| crystal | theory | remark | electron Schottky barrier [eV] |
|---|---|---|---|
| DyCl3(001) contacted by TiAl(101) | ML-r2SCAN+rVV10 with HSE06 band edges | this method failed a lab check; 4f levels left out | 0.51 |
| Fm-3m Pt(111) on Fdd2 Ba3P4(110) | ML-r2SCAN+rVV10 with HSE06 band edges | this method failed a lab check | 0.55 |
| SrCuAs(10-10) contacted by Sb(0001) | ML-r2SCAN+rVV10 with HSE06 band edges | this method failed a lab check | 0.60 |
| hexagonal GaN(10-10) contacted by Os(10-10) | ML-r2SCAN+rVV10 with HSE06 band edges | this method failed a lab check | 1.39 |
| Sr4P2O(001) contacted by NiSb2(110), coincidence cell 3 | ML-r2SCAN+rVV10 with HSE06 band edges | this method failed a lab check | 0.93 |
| hexagonal RuSe2(0001) contacted by TiAl(110) | ML-r2SCAN+rVV10 with HSE06 band edges | this method failed a lab check | 0.35 |
| ThCu2P2(0001) contacted by LuS(100) | ML-r2SCAN+rVV10 with HSE06 band edges | this method failed a lab check | -0.21 |
| Mg2Ge(110) contacted by Nb4AlC3(0001) | ML-r2SCAN+rVV10 with HSE06 band edges | this method failed a lab check | -0.04 |
| MgSiN2(100) contacted by Mg(0001) | ML-r2SCAN+rVV10 with HSE06 band edges | this method failed a lab check | 2.81 |
| Gd2O3(110) contacted by Ti5Te4(100) | ML-r2SCAN+rVV10 with HSE06 band edges | this method failed a lab check; 4f levels left out | 1.40 |
| NaNO3(0001) contacted by InTe(110) | ML-r2SCAN+rVV10 with HSE06 band edges | this method failed a lab check | 1.32 |
| BaHfN2(001) contacted by NiSi(111) | ML-r2SCAN+rVV10 with HSE06 band edges | this method failed a lab check | 0.60 |
| SrTiO3(110) contacted by ThTe(110) | ML-r2SCAN+rVV10 with HSE06 band edges | this method failed a lab check | 0.01 |
| LaSeF(0001) contacted by Be(0001) | ML-r2SCAN+rVV10 with HSE06 band edges | this method failed a lab check | 0.70 |
| P21/m Nb2Se3(10-1) on P2/c YTaO4(11-1) | ML-r2SCAN+rVV10 with HSE06 band edges | this method failed a lab check | 2.04 |
| CaMnS3(001) (Pnma) contacted by ZrB12(110) | ML-r2SCAN+rVV10 with HSE06 band edges | this method failed a lab check | 0.07 |
| CaMg2Sb2(0001) contacted by La2BiO2(101), coincidence cell 2 | ML-r2SCAN+rVV10 with HSE06 band edges | this method failed a lab check | 0.78 |
| BPO4(100) contacted by LuRh2(100), coincidence cell 2 | ML-r2SCAN+rVV10 with HSE06 band edges | this method failed a lab check | 3.13 |
| La2Si2O7(001) contacted by PtCoO2(0001) | ML-r2SCAN+rVV10 with HSE06 band edges | this method failed a lab check | 3.71 |
| SnO2(100) contacted by Ir2Si(001) | ML-r2SCAN+rVV10 with HSE06 band edges | this method failed a lab check | -0.18 |
| MgSb2O6(001) contacted by Au(111), coincidence cell 2 | ML-r2SCAN+rVV10 with HSE06 band edges | this method failed a lab check | 1.28 |
| YTaO4(001) contacted by CuAl(001) | ML-r2SCAN+rVV10 with HSE06 band edges | this method failed a lab check | 0.80 |
| tetragonal HfO2(001) contacted by Nb3Pt(110) | ML-r2SCAN+rVV10 with HSE06 band edges | this method failed a lab check | 1.55 |
| Pm-3m HfRu(110) on Fm-3m CeO2(111) | ML-r2SCAN+rVV10 with HSE06 band edges | this method failed a lab check | 0.74 |
| R-3m PtCoO2(01-12) on Fd-3m C(111) | ML-r2SCAN+rVV10 with HSE06 band edges | this method failed a lab check | 4.17 |
| BiF3(101) contacted by Mo(110) | ML-r2SCAN+rVV10 with HSE06 band edges | this method failed a lab check | 1.62 |
| P63/mmc C(0001) on Pnnm RuAs2(010) | ML-r2SCAN+rVV10 with HSE06 band edges | this method failed a lab check | 0.10 |
| BiAlO3(11-20) contacted by Mo(110) | ML-r2SCAN+rVV10 with HSE06 band edges | this method failed a lab check | 0.89 |
| Sb2S3(100) contacted by Ru(0001) | ML-r2SCAN+rVV10 with HSE06 band edges | this method failed a lab check | 0.89 |
| MnSe(100) contacted by Al(111) | ML-r2SCAN+rVV10 with HSE06 band edges | this method failed a lab check | 1.29 |
| BAs(111)B contacted by ZrSi2(010) | ML-r2SCAN+rVV10 with HSE06 band edges | this method failed a lab check | 1.36 |
| P-6m2 NbN(10-10) on I41/amd TbPO4(100) | ML-r2SCAN+rVV10 with HSE06 band edges | this method failed a lab check; 4f levels left out | 4.69 |